Estimates for ideal, clean interfaces

| Compound | Theory | Remark | W$_{sep}$ [J/m^2] |
|---|---|---|---|
| PdCoO$_{2}$(01-12)/Rh(110) stack | ML-r2SCAN+rVV10 | - | 2.68 |
| CaTi$_{2}$O$_{4}$(001)/KAlF$_{4}$(001) stack | ML-r2SCAN+rVV10 | this method failed a lab check: work of separation | 0.47 |